Crystal & Space group & Case & Method & Remark & Result \\
\hline
La3NpFe2Si6 & P21212 & - & ML-r²SCAN & - & lowest plasma frequency 1.03 eV \\
tetragonal Pr2GePd2 & P4/mbm, no. 127 & - & ML-r²SCAN & - & sunlight absorbed by an opaque piece 45.6 % \\
Y3Ga3SbAu3S2 & P-4m2 & - & ML-r²SCAN & - & absorption of a small sphere in water (700 to 1350 nm) 5.60 μm²/μm³ \\
Y3Cu9In2 & Pmma & - & ML-r²SCAN & - & width of hyperbolic range 0.000 eV \\
hexagonal GaSbSiSe2 & P63mc, no. 186 & - & ML-r²SCAN+rVV10 & - & gap slope with pressure -124 meV/GPa \\
tetragonal NaNi4Pt2 & P42/mnm, no. 136 & - & ML-r²SCAN & - & lead of parallel spins over the best other order 12 meV per magnetic atom \\
Ge5F12 & P1 & - & ML-HSE06 & - & electronic polarisability 19.5 Å³ per formula unit \\
Ba2BiInS5 & Cmc21 & Sn on In's site, in the growth that favours it most & ML-r²SCAN+rVV10 with HSE06 band edges & further charges may be stable & formation energy with Fermi level at valence band top (charge +1) -1.16 eV \\